Machine-learning estimates, not calculations

Crystal, Functional, Remark, Result
R-3m KLaTe2(0001) on I222 Ag2BaSnS4(010), ML-r2SCAN+rVV10, -, work of separation (WoS) 0.31 J m⁻²
orthorhombic PtGe(001)/cubic RbF(100) stack, ML-r2SCAN+rVV10, this method failed a lab check: work of separation, work of separation (WoS) 0.36 J m⁻²
hexagonal Ti(0001)/hexagonal Be(101̄0) stack, ML-r2SCAN+rVV10, -, work of separation (WoS) 4.26 J m⁻²
Pm-3n Nb3Ge(100) on I4/mmm HfH2(101), ML-r2SCAN+rVV10, -, work of separation (WoS) 2.79 J m⁻²
P4/mmm FePt(001) on P63/mmc TlInS2(10-10), ML-r2SCAN+rVV10, this method failed a lab check: work of separation, work of separation (WoS) 1.82 J m⁻²
Cu3Au(111) on B-ended ZrB2(0001) (aluminium diboride structure), ML-r2SCAN+rVV10, "this method has passed no lab check, and failed one on pairs that react", interfacial cleavage energy 3.55 J m⁻²
rhombohedral MoS₂(0001)/rhombohedral LiCoO₂(0001) stack, ML-r2SCAN+rVV10, -, work of separation (WoS) 0.51 J m⁻²
interface between Li(110) and MgGa₂O₄(001) (spinel type), ML-r2SCAN+rVV10, this method failed a lab check: a work of adhesion's change between two substrates, interfacial cleavage energy 1.49 J m⁻²